Surrogate-model predictions for materials that may not exist.

## AlSI (Pca2_1), F_{S}
an ML model of the study of a defect (r2SCAN+rVV10, against HSE06's band edges) results
remark: further charges may be stable
defect's formation energy in mid-gap, under the growth that favours it: 1.62 eV

## magnesium aluminum telluride Mg4Al2Te7 (C2)
ML-r2SCAN meta-GGA results
mean electron effective mass: 0.38 m_e

## gallium (I4/mmm), dilute V solute
ML-r2SCAN meta-GGA results
heat of solution from its element: -0.19 eV

## CaYAl5Ge2 (P4/mmm)
ML-r2SCAN meta-GGA results
plasma frequency: 5.20 eV

## Ge4CO6 (F-43m), C vacancy, in the growth that favours it most
ML-r2SCAN with HSE06 band edges results
remark: further charges may be stable
formation energy with Fermi level in mid gap: 3.14 eV

## Cd2Ge2AsP3 (C2), interstitial Na
an ML model of the study of a defect (r2SCAN, against HSE06's band edges) results
remark: further charges may be stable
defect's formation energy in mid-gap, under the growth that favours it: 1.32 eV

## ScNi2Ga on GaN(000-1)
ML-r2SCAN with HSE06 band edges results
remark: this method failed a lab check
electron barrier: 0.38 eV

## calcium cadmium tungsten oxide CaCdW2O8 (P1)
ML-r2SCAN meta-GGA results
bulk modulus: 97 GPa